Surrogate-model predictions for real and hypothetical materials (not calculations)

crystal  space group  case  functional  remark  result
Sc2BaSi3O10  P2_1/m, No. 11  (100) surface, from the bulk band edges  ML-HSE  -  IP 7.56 eV
RaCu2ThS4  C2/m  (40-1) surface  ML-r²SCAN  -  surface energy 0.44 J m-2
KYSeO3Cl2  P-1, No. 2  (1-11) surface, from the bulk band edges  ML-HSE  -  IP 8.12 eV
NaAlSi2As4  Pmn21  -  ML-r²SCAN  -  bulk modulus K 56 GPa
K2PbS2O8  R-3m, No. 166  arsenic-for-oxygen substitution, growth conditions most conducive to defect formation  ML-r²SCAN with HSE06 band edges  further charges may be stable  energy of defect formation with the Fermi level at the gap centre 3.89 eV
ZnCdSe (Zn fraction 0.6875)/Zn0.5625Mg0.4375S0.0625Se0.6875Te0.25 interface, coherently strained to (001)-oriented Zn0.75Cd0.25Se  -  -  ML-HSE06 + SOC  this method failed a lab check  valence band offset (Zn0.6875Cd0.3125Se relative to Zn0.5625Mg0.4375S0.0625Se0.6875Te0.25) -0.13 eV
ZnRuHf6  P4/mmm, No. 123  (102) surface  ML-r²SCAN  -  surface energy 1.95 J m-2
Sc2RbF7  Cmmm, No. 65  (111) surface  ML-r²SCAN+rVV10  -  surface energy 0.59 J m-2